Estimates for ideal, clean interfaces

| Formula | Method | Remark | Result |
|---|---|---|---|
| AgGaS2(101) on CuCrO2(01-12) | ML-estimated r2SCAN+rVV10 | - | work of interfacial separation 1.15 J/m² |
| LuPd(110) on ZnFe2O4(110) | ML-estimated r2SCAN+rVV10 | this method failed a lab check: work of separation | work of interfacial separation 3 J/m² |
| TiRe(111) on Si(100) | ML-estimated r2SCAN+rVV10 | this method failed a lab check: work of separation | work of interfacial separation 5.26 J/m² |
| ZrPtGe(100) on NdCd(100) | ML-estimated r2SCAN+rVV10 | - | work of interfacial separation 3.59 J/m² |
| I41md TaAs(001) on P4/mcc TaTe4(100) | ML-estimated r2SCAN+rVV10 | - | work of interfacial separation 2.2 J/m² |
| TiSi2(111) [Fddd] on SrCaGe(100) | ML-estimated r2SCAN+rVV10 | this method failed a lab check: work of separation | work of interfacial separation 1.29 J/m² |
| P6222 NbSi2(0001) on Cmc21 MoP2(010) | ML-estimated r2SCAN+rVV10 | - | work of interfacial separation 2.05 J/m² |
| Cmc21 HfGeTe4(010) on Pnma MoO3(100) | ML-estimated r2SCAN+rVV10 | - | work of interfacial separation 0.25 J/m² |
| I4/mcm Pt3Ge(101) on R-3m YOF(0001) | ML-estimated r2SCAN+rVV10 | this method failed a lab check: work of separation | work of interfacial separation 0.45 J/m² |
| Hf3Ge2(100) on AgInSe2(110) | ML-estimated r2SCAN+rVV10 | this method failed a lab check: work of separation | work of interfacial separation 2.33 J/m² |
| WSi2(110) on InSe(0001) [P63/mmc] | ML-estimated r2SCAN+rVV10 | this method failed a lab check: work of separation | work of interfacial separation 0.69 J/m² |
| InGaSb2(100) [zincblende (110)] on GdGaO3(001) | ML-estimated r2SCAN+rVV10 | - | work of interfacial separation 0.7 J/m² |
| Pm-3m ScPt3(100) on I-42d AgAlS2(110) | ML-estimated r2SCAN+rVV10 | this method failed a lab check: work of separation | work of interfacial separation 1.81 J/m² |
| Cu(100) on BiCuS2(001) | ML-estimated r2SCAN+rVV10 | this method failed a lab check: work of separation | work of interfacial separation 1.42 J/m² |
| Pd(111) in contact with ZnTiO3(10−14) (ilmenite structure) | ML-estimated r2SCAN+rVV10 | this method failed a lab check: a work of adhesion's change between two substrates | work of separation (WoS) 1.22 J/m² |
| Pnma Ru2Si(100) on Fd-3m Si(110) | ML-estimated r2SCAN+rVV10 | this method failed a lab check: work of separation | work of interfacial separation 4.87 J/m² |
| Zr3Si(100) on CsPbF3(100) | ML-estimated r2SCAN+rVV10 | this method failed a lab check: work of separation | work of interfacial separation 1.67 J/m² |
| P63/mmc V2AlC(0001) on Fm-3m PbSe(100) | ML-estimated r2SCAN+rVV10 | this method failed a lab check: work of separation | work of interfacial separation 2.72 J/m² |
| TbZn(110) on rhombohedral Ga2O3(01-12) | ML-estimated r2SCAN+rVV10 | this method failed a lab check: work of separation | work of interfacial separation 2.49 J/m² |
| Ni3Ge(110) on SiO2(110) [I-42d] | ML-estimated r2SCAN+rVV10 | this method failed a lab check: work of separation | work of interfacial separation 1.87 J/m² |
| Al(111) on LiGa(100) | ML-estimated r2SCAN+rVV10 | - | work of interfacial separation 1.38 J/m² |
| Sb2Te(0001) on Ni3P(110) | ML-estimated r2SCAN+rVV10 | - | work of interfacial separation 1.2 J/m² |
| P-6m2 WN(10-10) on R-3m Ba2NF(10-14) | ML-estimated r2SCAN+rVV10 | this method failed a lab check: work of separation | work of interfacial separation 1.12 J/m² |
| ErMg(111) on Rh(111) | ML-estimated r2SCAN+rVV10 | - | work of interfacial separation 4.18 J/m² |